{"compound": "Ta63SbN64", "space_group": "Fm-3m", "system": "neutral N vacancy (V_N), nitrogen chemical potential at its upper limit", "method": "ML-DFT-r2SCAN", "formation enthalpy [eV]": -0.30}
{"compound": "Ga2(CN2)3", "space_group": "R-3c", "system": "neutral C vacancy (V_C), carbon chemical potential at its upper limit", "method": "ML-DFT-r2SCAN", "formation enthalpy [eV]": 2.42}